Calculated results with some random noise added

Within approximate HSE06, the (Sr_{La}–Sr_{La}) defect complex in hexagonal La2O3 (remark: the host may rearrange around Sr_La–Sr_La(0)) is found to have a complex binding energy (energy released on pairing) for neutral pair from neutral constituents of 1.15 eV.
Ag migration by the interstitial mechanism in AlN in P63mc (wurtzite, charge +1) was studied in approximate HSE06, where its migration barrier in the (0 0 1) plane equals 0.67 eV.
Within approximate HSE06, the (In_{Hf}–Cu_{i}) defect complex in m-HfO2 is found to have a complex binding energy (energy released on pairing) for In_{Hf}⁻¹ + Cu_{i}⁺³ → (In_{Hf}–Cu_{i})⁺² of 1.08 eV.
The (N_{C}–C_{i}) defect complex in C in Fd-3m, cubic was studied in approximate HSE06, where its complex binding energy (energy released on pairing) for N_{C}⁰ + C_{i}⁻¹ → (N_{C}–C_{i})⁻¹ equals 5.43 eV.
Within approximate HSE06, the (Sc_{Si}–F_{i}) defect complex in 4H-SiC is found to have a complex binding energy (energy released on pairing) for Sc_{Si}⁰ + F_{i}⁺¹ → (Sc_{Si}–F_{i})⁺¹ of 1.17 eV.